Estimated by a model fitted to DFT

## C (space group Fd-3m), Sb on C's site next to interstitial F
ML-estimated hybrid DFT (HSE06) results
binding energy (positive if they attract) (Sb_C(+1) + F_i(-1) → Sb_C–F_i(0)): 1.12 eV

## α-GaN, Zn on the Ga site neighboring the C interstitial (Zn_Ga–C_i)
estimated hybrid DFT (HSE06) results
binding energy (positive if they attract) (Zn_Ga(-1) + C_i(+2) → Zn_Ga–C_i(+1)): 1.82 eV

## zinc-blende GaAs (space group F-43m), B on Ga's site next to Zr on Ga's site
ML-predicted hybrid DFT (HSE06) results
binding energy (positive if they attract) (Fermi level at the conduction band's bottom): 0.03 eV

## BeO (space group P63mc), vanadium migration by the interstitial mechanism, wurtzite, charge +1
ML-predicted hybrid DFT (HSE06) results
migration barrier: 1.73 eV